Machine-learning estimates, not calculations

Crystal & Functional & Work of interfacial separation [J m⁻²] \\
\hline
LaCd(100) (Pm$\bar{3}$m)/ZrPtGe(101) (Pnma) interface & ML-predicted r²SCAN+rVV10 & 2.79 \\
Ag(110) (Fm$\bar{3}$m)/SrNb$_{4}$O$_{6}$(001) (P4/mmm) interface & ML-predicted r²SCAN+rVV10 & 1.26 \\
Li(100) (Im$\bar{3}$m)/CuTe(001) (Pmmn) interface & ML-predicted r²SCAN+rVV10 & 1.75 \\
Zr$_{3}$AlN(001) (Cmcm)/BaAg$_{2}$(011) (Imma) interface & ML-predicted r²SCAN+rVV10 & 1.76 \\